ML estimates for known or invented materials.

Tellurium incorporated on the bismuth sublattice in ordered Ca₃BiSb₀.₅P₀.₅ (space group P2₁/c) was studied in ML-r2SCAN+rVV10 with HSE06 band edges (remark: further charges may be stable), where its trap level Et − Ev (0/+1) equals 1.34 eV. Fluorine incorporated on the oxygen sublattice in GaInMgO₄ (space group Cmcm) was studied in ML-r2SCAN with HSE06 band edges (remark: further charges may be stable), where its trap level Et − Ev (0/+1) equals 3.33 eV.